* melt-quenched amorphous Bi<sub>65</sub>P<sub>35</sub>: ML-DFT-r2SCAN (remark: a learned potential made the glass) density (d) 7.12 g/cc
* glassy Ag<sub>31</sub>Te<sub>69</sub>: ML-r2SCAN with HSE06's shift (remark: a learned potential made the glass; this method failed a lab check) estimated optical band gap E<sub>g</sub> from the Tauc plot 0.42 eV
* amorphous Ge37Ga4Ta8Se51: ML-r2SCAN+D3 (remark: a learned potential made the glass) energy of formation -0.29 eV/atom
* (11-2)-oriented PbSnGe<sub>2</sub>Se<sub>4</sub> surface in Cm: ML-r2SCAN+rVV10 γ<sub>surf</sub> 0.39 J/m2
* (310)-oriented HfRu<sub>8</sub> surface in C2/m: ML-DFT-r2SCAN vacuum work function 4.65 eV
* Na<sub>3</sub>MnAs<sub>2</sub> in Ibam: ML-DFT-PBEsol bulk modulus B 30.0 GPa
* In0.625Ga0.375As/In0.3125Ga0.6875As0.5P0.5 on InP(110): ML-HSE06 + spin-orbit coupling (remark: this method failed a lab check) conduction-band edge of the second layer above that of the first layer 0.15 eV
* La<sub>7</sub>InAl<sub>7</sub>VO<sub>24</sub> in P1: ML-DFT-r2SCAN bulk modulus B 191 GPa
* Rb<sub>2</sub>RuTe<sub>3</sub>O<sub>12</sub> in P-1: ML-r2SCANh estimated band-gap energy 1.72 eV
* Lu<sub>2</sub>O<sub>2</sub>(O<sub>2</sub>) in C2/m: ML-DFT-HSE06 high-frequency dielectric constant 3.71
* Hf<sub>3</sub>NbPd<sub>2</sub> in P4/mmm: ML-DFT-r2SCAN intrinsic resistivity at 300 K 34.3 μΩ-cm
* trigonal PtSe<sub>2</sub>(0001)/cubic Ti<sub>3</sub>AlN(111): ML-r2SCAN+rVV10 (remark: this method failed a lab check) interfacial work of separation 2.23 J/m2